Learned estimates of DFT results (not simulated directly)

ML-r²SCAN+U run on Rb6Mn3FeTe2O18 [P1] finished: CBM effective mass = 12.8 m₀
ML-r²SCAN+rVV10 run on C12H12HoNaO12 [C222_1] finished: CBM effective mass = 3.2 m₀
ML-r²SCAN+rVV10 run on C5H8O3S2 [R3m] finished: CBM effective mass = 4.1 m₀
ML-r²SCAN+rVV10 run on Se4H6La4O7 [P-1] finished: CBM effective mass = 1.75 m₀
ML-r2SCAN meta-GGA run on PbNpNa3F14 [P1] finished: CBM effective mass = 39 m₀
ML-HSE06 with spin-orbit coupling where it matters, over all directions run on Cd4SeS3 [I-42m] finished: CBM effective mass = 0.160 m₀
ML-r²SCAN+rVV10 run on ZrInKCl6 [P-31c] finished: CBM effective mass = 6.4 m₀
ML-r2SCAN meta-GGA run on Rb4SiS4 [P-421c] finished: CBM effective mass = 0.41 m₀
ML-r2SCAN meta-GGA run on NaCaLuF6 [P3] finished: CBM effective mass = 0.58 m₀
ML-r²SCAN+U run on VFe3Co2F15 [C2/c] finished: CBM effective mass = 20.2 m₀
ML-r²SCAN+rVV10 run on ThInNaBr6 [P-31c] finished: CBM effective mass = 9.7 m₀
ML-r²SCAN+rVV10 run on PtPd3TlKSe6 [I2_12_12_1] finished: CBM effective mass = 0.49 m₀
ML-r²SCAN+U run on TaNiZn2O6 [P1] finished: CBM effective mass = 2.70 m₀
ML-r²SCAN+U+rVV10 run on WFeBaKO5F [C2] finished: CBM effective mass = 2.52 m₀
ML-r²SCAN+U run on CeLa3Cs4O8 [R-3m] finished: CBM effective mass = 0.62 m₀
ML-r²SCAN+rVV10 run on Al3AsTe3 [Cm] finished: CBM effective mass = 0.35 m₀
ML-r²SCAN+rVV10 run on AgLi2As [Cmcm] finished: CBM effective mass = 0.266 m₀
ML-r2SCAN meta-GGA run on NaTl2Rh3F12 [R-3m] finished: CBM effective mass = 4.3 m₀
ML-r2SCAN meta-GGA run on RuNaO3 [P2_1/m] finished: CBM effective mass = 3.2 m₀
ML-r²SCAN+rVV10 run on ReFr2Cl6 [Fm-3m] finished: CBM effective mass = 3.9 m₀
ML-r2SCAN meta-GGA run on Lu4Yb2Si6O21 [Cmmm] finished: CBM effective mass = 45 m₀
ML-r2SCAN meta-GGA run on Li2Rb2GeO4 [P-1] finished: CBM effective mass = 0.46 m₀
ML-r2SCAN meta-GGA run on K2LaCrS4 [P2/m] finished: CBM effective mass = 1.58 m₀
ML-r²SCAN+U run on Ba2GeNbO6 [I4/mmm] finished: CBM effective mass = 1.61 m₀
ML-r2SCAN meta-GGA run on Sc2Cs2Te2SeS [R3m] finished: CBM effective mass = 0.64 m₀
ML-r²SCAN+rVV10 run on HgRbI3 [I4_1/a] finished: CBM effective mass = 0.44 m₀
ML-r²SCAN+rVV10 run on C24H26As4O4 [P-1] finished: CBM effective mass = 4.3 m₀
ML-r²SCAN+rVV10 run on N6H5Br3Se [C2/c] finished: CBM effective mass = 1.50 m₀
ML-r2SCAN meta-GGA run on NbAlMg2O6 [R3] finished: CBM effective mass = 3.5 m₀
ML-r2SCAN meta-GGA run on Ca3Y2As4 [C2/c] finished: CBM effective mass = 0.72 m₀
ML-r2SCAN meta-GGA run on GaAlCs2As2O9 [P-1] finished: CBM effective mass = 0.47 m₀
ML-r2SCAN meta-GGA run on Hf2BaF10 [C2/c] finished: CBM effective mass = 4.0 m₀